Surrogate-model predictions

Task: estimate the estimated HSE06 result for a single C interstitial and a vacancy left by a missing Sc atom side by side in bixbyite Sc2O3.
Answer: binding energy of the +3 complex 4.17 eV